Surrogate-model predictions

Ta (110) with a Bi (01-12) overlayer by surrogate r2SCAN+rVV10 → ideal work of separation 2.61 J m⁻²
Pt₃Si (10-1) with a V₃Si (100) overlayer by surrogate r2SCAN+rVV10 → ideal work of separation 4.55 J m⁻²